Read every value below as a machine-learned estimate of what the stated method would give, not as a calculation or measurement. Some random noise has been added.

For the binding energy E_b (positive = bound) for neutral pair from neutral constituents of the (Alᵢ–Clᵢ) defect complex in 2H-tungsten(IV) selenide, surrogate hybrid DFT (HSE06) yields 1.9 eV.
The surrogate DFT (r2SCAN) prediction for the relaxed interfacial work of separation of a film of Ta(110) on Ti5Si3(10-10) (Mn5Si3 structure) with an amount of C equivalent to 0.40 ML at the interface (remark: not checked against measurements) is about 3.8 J/m^2.
In this work, the work of separation (relaxed separated slabs minus the joined interface, per unit area, with the impurity on its preferred side) for Sn(100) on TiSi2(001) (C49 structure) with 1.3e15 atoms/cm² of H trapped beneath the film (remark: this method has passed no lab check, and failed one on pairs that react) at the surrogate r2SCAN+rVV10 level is 0.77 J/m^2.
Surrogate hybrid DFT (HSE06) puts the pairing energy (neutral defects, > 0 is attractive) for a vacancy of O next to interstitial W in Si2N2O (Cmc21) at 3.0 eV.
The predicted binding energy of the complex for neutral pair from neutral constituents (isolated defects minus complex) for a Zn interstitial defect next to a Mo interstitial defect (Znᵢ–Moᵢ) in diamond (C), using surrogate hybrid DFT (HSE06), is 3.86 eV.
The surrogate hybrid DFT (HSE06) prediction for the association energy for neutral defects (> 0 is attractive) of interstitial Al next to interstitial B in zinc-blende CdTe (F-43m) is about 2.4 eV.
With exchange and correlation described by surrogate hybrid DFT (HSE06), the E<sub>b</sub> (neutral defects, positive means attraction) for Au on Si's site next to interstitial Al in diamond cubic Si (Fd-3m) is 2.19 eV.
